Approximate values from a learned model (not calculations)

Zn3BeTe4 in I-42m, aluminum atom occupying a zinc lattice site by ML-r2SCAN+rVV10 with HSE06 band edges (remark: further charges may be stable) -> transition level above valence band (+1/0) 2.3 eV
IrP2 in P2_1/c, sulfur atom occupying a phosphorus lattice site by ML-r2SCAN with HSE06 band edges (remark: further charges may be stable) -> transition level above valence band (+1/0) 1.1 eV
NaCaSiO3(OH) in P2_1, oxygen self-interstitial by ML-r2SCAN with HSE06 band edges (remark: further charges may be stable) -> transition level above valence band (+1/0) 1.3 eV
BaZn3O4 in Cm, barium-site vacancy by ML-r2SCAN with HSE06 band edges (remark: further charges may be stable) -> transition level above valence band (+1/0) 0.8 eV
Sm2Zr2O5S2 in I4/mmm, oxygen-on-sulfur antisite defect by ML-r2SCAN with HSE06 band edges (remark: further charges may be stable; 4f levels left out) -> transition level above valence band (+1/0) 0.1 eV
Cs4Ca3H10 in Cmce, calcium self-interstitial by ML-r2SCAN with HSE06 band edges (remark: further charges may be stable) -> transition level above valence band (+1/0) 3.4 eV
PdSeO3 in C2/m, Sr on Pd's site by ML-DD-RSH-CAM (remark: further charges may be stable) -> transition level above valence band (+1/0) 0.8 eV
Mg2Ge in Fm-3m, interstitial H by ML-r2SCAN with HSE06 band edges (remark: further charges may be stable) -> transition level above valence band (+1/0) 0.4 eV
Y3O4Br in Cmcm, bromine-on-oxygen antisite defect by ML-HSE (remark: further charges may be stable) -> transition level above valence band (+1/0) 5.0 eV
La3AlO6 in I4/m, La on Al's site by ML-r2SCAN with HSE06 band edges (remark: further charges may be stable) -> transition level above valence band (+1/0) 1.0 eV
Ga2Ag2SeS3 in P2_1/c, sulfur-on-gallium antisite defect by ML-HSE (remark: further charges may be stable) -> transition level above valence band (+1/0) 0.5 eV
SrFe2O4 in P21/c, Nb on Fe's site by ML-r2SCAN with HSE06 band edges (remark: further charges may be stable) -> transition level above valence band (+1/0) 3.4 eV
PdGeO4 in C2/m, hydrogen interstitial defect by ML-r2SCAN+rVV10 with HSE06 band edges (remark: further charges may be stable) -> transition level above valence band (+1/0) 2.2 eV
Th7ZrO16 in P-1, F on O's site by ML-HSE (remark: further charges may be stable) -> transition level above valence band (+1/0) 5.1 eV
P2Se3 in C2/m, Se on P's site by ML-r2SCAN+rVV10 with HSE06 band edges (remark: further charges may be stable) -> transition level above valence band (+1/0) 0.4 eV
CaGeO3 in P-1, interstitial O by ML-r2SCAN with HSE06 band edges (remark: further charges may be stable) -> transition level above valence band (+1/0) 1.3 eV
Sm3AcO6 in R-3, samarium self-interstitial by ML-DD-RSH-CAM (remark: further charges may be stable; 4f levels left out) -> transition level above valence band (+1/0) 5.9 eV
Na2AuBi in Cmcm, sodium self-interstitial by ML-HSE (remark: further charges may be stable) -> transition level above valence band (+1/0) 0.6 eV
SnAs2S in Pbca, Cl on S's site by ML-r2SCAN+rVV10 with HSE06 band edges (remark: further charges may be stable) -> transition level above valence band (+1/0) 0.7 eV
AgMg2InSe4 in Cm, lithium atom occupying a magnesium lattice site by ML-r2SCAN+rVV10 with HSE06 band edges (remark: further charges may be stable) -> transition level above valence band (+1/0) 0.0 eV
BaNb2O6 in Pbam, molybdenum atom occupying a niobium lattice site by ML-r2SCAN with HSE06 band edges (remark: further charges may be stable) -> transition level above valence band (+1/0) 3.1 eV
Au2Zr2O7 in C2/m, nitrogen atom occupying an oxygen lattice site by ML-HSE (remark: further charges may be stable) -> transition level above valence band (+1/0) 0.9 eV
ZnTiO3 in R3c, C on O's site by ML-r2SCAN with HSE06 band edges (remark: further charges may be stable) -> transition level above valence band (+1/0) 2.8 eV
KNa3Sb4 in P21/m, Se on Sb's site by ML-r2SCAN+rVV10 with HSE06 band edges (remark: further charges may be stable) -> transition level above valence band (+1/0) 0.4 eV